Estimates for ideal, clean interfaces

Q: What does estimated r²SCAN+rVV10 give for YSi₂(001) (I4₁/amd) on top of PdCoO₂(011̄5) (R3̄m)?
A: The work of interfacial separation is 3.4 J m-2.

Q: What does estimated r²SCAN+rVV10 give for TiRu(100) (Pm3̄m) on top of CuAu₃(111) (Pm3̄m)?
A: The work of interfacial separation is 3.7 J m-2.